| compound | space group | system | theory | remark | result |
|---|---|---|---|---|---|
| Ru2Pd3Sb5 | Pmn21 | - | ML-r2SCAN+rVV10 | - | modulus of elasticity in shear 54 GPa |
| monoclinic iridium diphosphide (IrP₂) | P2₁/c | Te incorporated on the P sublattice (Te_{P}), at the chemical potential limit most favorable to the defect | ML-r2SCAN with HSE06 band edges | further charges may be stable | formation energy with the Fermi level at midgap 0.78 eV |
| 1T-TaSe₂/ML ZrSe₂ junction | - | - | ML-r2SCAN+rVV10 with HSE06 band edges | this method failed a lab check | barrier height ΦBn 0.26 eV |
| amorphous Se₀.₅₂Ge₀.₂₉Sb₀.₁₄In₀.₀₅ | - | - | ML-r2SCAN+rVV10 | a learned potential made the glass | material density 5.02 g cm⁻³ |
| amorphous Sr₀.₄₁Ti₀.₃₈Mg₀.₁₁Hf₀.₁O₁.₄₈ | - | - | ML-r2SCAN | a learned potential made the glass | static relative permittivity 15.8 |
| Ia3̄ La₂O₃(110) covered by Pm3̄m ScRh₃(110) | - | - | ML-r2SCAN+rVV10 | this method failed a lab check | separation work 2.17 J/m² |
| monoclinic Ti₃TlS₆ | C2/m | - | ML-r2SCAN | - | electron-phonon resistivity at 300 K 113 μΩ cm |
| I4̄2m Cu₂CdSiTe₄(001) covered by P3̄m1 Ho₂O₂Se(0001) | - | - | ML-r2SCAN+rVV10 with HSE06 band edges | 4f levels left out | VBO (Ho₂O₂Se − Cu₂CdSiTe₄) -0.55 eV |
| monoclinic ordered ZnSnSb₀.₅P₁.₅ | C2 | at T = 300 K | ML-r2SCAN+rVV10 | - | isotopically pure κph 20.9 W/mK |
| monoclinic WZn₂O₄ | C2/c | Nb incorporated on the W sublattice (Nb_{W}) | ML-r2SCAN with HSE06 band edges | further charges may be stable | charge-state transition level (-1/0) referenced to the VBM 0.11 eV |
| P4/nmm TaMoN(001) on Pnna BiTaO4(010) | - | - | ML-r2SCAN+rVV10 with HSE06 band edges | this method failed a lab check | barrier height ΦBn 0.78 eV |
| rhombohedral tellurium (Te) | R3̄m | lanthanum dissolved at low concentration | ML-r2SCAN+rVV10 | - | solution energy relative to the elemental solute -3.28 eV |
| monoclinic hafnium oxysulfate (HfO(SO₄)) | C2/c | - | ML-r2SCAN | without LO-TO splitting | highest-frequency Γ mode without LO–TO splitting 1221 cm-1 |
| orthorhombic Tl₃LiS₂ | Cmcm | - | ML-HSE06 | - | estimated energy band gap 1.22 eV |
| tetragonal GaPt₂MgCa | I4̄m2 | - | ML-r2SCAN | - | ωp 5.47 eV |
| monoclinic SnZnLa₃ | C2/m | (001) surface plane | ML-r2SCAN | - | workfunction 2.79 eV |